Surrogate-model predictions

compound	method	remark	result
pyrite CuS2(100) on top of hexagonal WN(0001)	ML-estimated r²SCAN+rVV10	-	separation work 3.69 J m⁻²
Im-3m Ta(110) on Pnma LaInO3(001)	ML-estimated r²SCAN+rVV10	this method failed a lab check: work of separation	separation work 3.72 J m⁻²
orthorhombic MoO3(100) on top of normal spinel MgIn2S4(100)	ML-estimated r²SCAN+rVV10	-	separation work 0.17 J m⁻²
orthorhombic Cr3C2(100) on top of hexagonal Hf3Al3C5(0001)	ML-estimated r²SCAN+rVV10	-	separation work 3.55 J m⁻²
bcc Cr(110) on top of monoclinic MoO2(100)	ML-estimated r²SCAN+rVV10	-	separation work 3.15 J m⁻²
cubic BP(100) on top of trirutile-type MgTa2O6(100)	ML-estimated r²SCAN+rVV10	-	separation work 1.83 J m⁻²
hexagonal MoP(10-10) on top of hexagonal PtSn(10-10)	ML-estimated r²SCAN+rVV10	-	separation work 1.5 J m⁻²
cubic GaSb(100) on top of tetragonal Sr2TiO4(001)	ML-estimated r²SCAN+rVV10	-	separation work 0.75 J m⁻²
cubic AlAs(100) on top of rhombohedral CuAlO2(01-12)	ML-estimated r²SCAN+rVV10	-	separation work 1.12 J m⁻²
orthorhombic ZrGe2(010) on top of cubic LaMg2(100)	ML-estimated r²SCAN+rVV10	-	separation work 2.69 J m⁻²
Al(111) on ZrO2(110) (polar orthorhombic hafnia structure)	ML-estimated r²SCAN+rVV10	this method failed a lab check: a work of adhesion's change between two substrates	ideal work of separation (W_sep) 1.44 J m⁻²
P63/mmc Os(0001) on P21/m HfS3(001)	ML-estimated r²SCAN+rVV10	this method failed a lab check: work of separation	separation work 1.52 J m⁻²
orthorhombic IrSi(011) on top of rhombohedral Bi2Se3(0001)	ML-estimated r²SCAN+rVV10	this method failed a lab check: work of separation	separation work 0.64 J m⁻²
hexagonal YCu5(10-10) on top of hexagonal LiPd(10-10)	ML-estimated r²SCAN+rVV10	-	separation work 3.13 J m⁻²
cubic Ge(110) on top of cubic K2PdCl6(110)	ML-estimated r²SCAN+rVV10	-	separation work 1.19 J m⁻²
P-3m1 CaZn2P2(0001) on P-3m1 Pd3P2S8(0001)	ML-estimated r²SCAN+rVV10	-	separation work 0.18 J m⁻²
monoclinic Y2Si2O7(010) on top of orthorhombic KAuO2(001)	ML-estimated r²SCAN+rVV10	-	separation work 0.97 J m⁻²
Rh(111)–TiSi2(111) (C54 type) interface	ML-estimated r²SCAN+rVV10	this method has passed no lab check, and failed one on pairs that react	ideal work of separation (W_sep) 4.55 J m⁻²
face-centered cubic Pt(100) on top of matlockite-type PbBrF(001)	ML-estimated r²SCAN+rVV10	this method failed a lab check: work of separation	separation work 0.81 J m⁻²
tetragonal Mo5Ge3(101) on top of rhombohedral ZnSnF6(01-12)	ML-estimated r²SCAN+rVV10	this method failed a lab check: work of separation	separation work 1.09 J m⁻²
L12 ScRh3(100) on top of perovskite Ti3AlN(100)	ML-estimated r²SCAN+rVV10	-	separation work 4.8 J m⁻²
rhombohedral Ba3W2O9(01-12) on top of orthorhombic NiFe2O4(100) [spinel (110)]	ML-estimated r²SCAN+rVV10	-	separation work 0.73 J m⁻²
NiAs-type RhTe(10-10) on top of B2 PrCd(100)	ML-estimated r²SCAN+rVV10	-	separation work 2.64 J m⁻²
hexagonal VP(10-10) on top of face-centered cubic Pb(100)	ML-estimated r²SCAN+rVV10	-	separation work 1.08 J m⁻²